- CaGaSb$_{2}$ (R$\bar{3}$m): ML-r2SCAN predicted E$_{g}$ 0.00 eV
- NaBiAsPbO$_{5}$ (R3m): ML-r²SCAN+rVV10 predicted E$_{g}$ 2.04 eV
- Lu$_{2}$Zr$_{8}$O$_{19}$ (P$\bar{4}$m2): ML-r²SCAN+rVV10 predicted E$_{g}$ 3.49 eV
- SrMgAu2In (I-4m2): ML-r2SCAN predicted E$_{g}$ 0.00 eV
- La$_{3}$AsSe$_{3}$ (R3c): ML-r2SCAN predicted E$_{g}$ 1.27 eV
- Na$_{5}$Co$_{3}$F$_{12}$ (P$\bar{1}$): ML-r²SCAN+U predicted E$_{g}$ 0.48 eV
- GaZrN (Pnma): ML-r2SCAN predicted E$_{g}$ 0.00 eV
- Ca23MgHf4O32 (Cmmm): ML-r2SCAN predicted E$_{g}$ 4.72 eV
- AgIn$_{3}$Sn$_{2}$Se$_{8}$ (R3m): ML-r²SCAN+rVV10 predicted E$_{g}$ 0.00 eV
- Mg$_{4}$AlZn$_{4}$Ga$_{3}$Ag$_{4}$S$_{16}$ (C2): ML-r²SCAN+rVV10 predicted E$_{g}$ 2.35 eV
- ZnVP$_{2}$O$_{7}$ (P$\bar{1}$): ML-r²SCAN+U predicted E$_{g}$ 2.22 eV
- SrCa$_{2}$Ga$_{2}$Al$_{2}$ (R$\bar{3}$m): ML-r2SCAN predicted E$_{g}$ 0.00 eV
- Al4BiAs3 (I-42m): ML-r²SCAN+rVV10 predicted E$_{g}$ 1.19 eV
- CsPt$_{2}$Al$_{2}$ (R$\bar{3}$m): ML-r²SCAN+rVV10 predicted E$_{g}$ 0.00 eV
- HgCuF$_{4}$ (I4/mcm): ML-r2SCAN predicted E$_{g}$ 1.55 eV
- Ga$_{4}$GeHf$_{2}$As$_{6}$Se$_{3}$ (P$\bar{4}$): ML-r2SCAN predicted E$_{g}$ 0.83 eV
- Ca2CoO3 (Immm): ML-r2SCAN predicted E$_{g}$ 1.09 eV
- SrAs2Se4 (C2/c): ML-r2SCAN predicted E$_{g}$ 1.44 eV
- FeNi$_{4}$SbTe$_{2}$ (Pc): ML-r²SCAN+D4 predicted E$_{g}$ 0.00 eV
- CaCu2SnGeTe4 (Cm): ML-r²SCAN+rVV10 predicted E$_{g}$ 0.31 eV
- Mn$_{4}$Mo$_{3}$As$_{2}$O$_{20}$ (P2$_{1}$/c): ML-r²SCAN+rVV10 predicted E$_{g}$ 1.05 eV
- Sr3Lu4V3Rh3O26 (P2221): ML-r2SCAN predicted E$_{g}$ 0.37 eV
- Ca$_{2}$Co$_{2}$HfTi$_{3}$O$_{10}$N$_{2}$ (P1): ML-r2SCAN predicted E$_{g}$ 1.27 eV
- NiBBi (C2/c): ML-r²SCAN+rVV10 predicted E$_{g}$ 0.00 eV
- Na$_{6}$NiS$_{4}$ (P1): ML-r2SCAN predicted E$_{g}$ 0.84 eV
- Sc$_{4}$Ag$_{3}$ (P4/n): ML-r2SCAN predicted E$_{g}$ 0.00 eV
- Cs$_{5}$ScAs$_{6}$I$_{2}$ (P2$_{1}$/c): ML-r2SCAN predicted E$_{g}$ 1.49 eV
- Li$_{10}$Si$_{6}$Sb$_{3}$HN$_{8}$ (Cmcm): ML-r2SCAN predicted E$_{g}$ 1.66 eV
- Ba$_{2}$PtYN (P4/mmm): ML-r²SCAN+rVV10 predicted E$_{g}$ 0.00 eV
- Nb2Pt3S8 (Pbam): ML-r²SCAN+rVV10 predicted E$_{g}$ 0.69 eV
- Mg$_{3}$ZrIn$_{4}$ (R3m): ML-r2SCAN predicted E$_{g}$ 0.00 eV
- Li$_{4}$Co$_{5}$Sn$_{10}$Mo$_{12}$Rh$_{9}$ (P422): ML-r2SCAN predicted E$_{g}$ 0.00 eV